Predictions of a model fitted to DFT for known or invented materials (not calculations)

interface between Ti3Pt and CdZnTe2(110) by ML-r²SCAN with HSE06 band edges (remark: this method failed a lab check) => φBn 0.4 eV
a-Hf0.7Ga0.3O1.59N0.18/MoS2 monolayer by ML-r²SCAN with hybrid band edges (remark: a learned potential made the glass; this method failed a lab check) => conduction band step from MoS2 to Hf0.7Ga0.3O1.59N0.18 1.9 eV